Estimated by a model fitted to DFT

Q: What does ML-predicted HSE06 give for Ni on Al's site next to interstitial Co in θ-Al2O3 in C2/m (remark: shallow levels aren't counted)?
A: The transition level ε(1-/2-) measured from the VBM is 6.17 eV.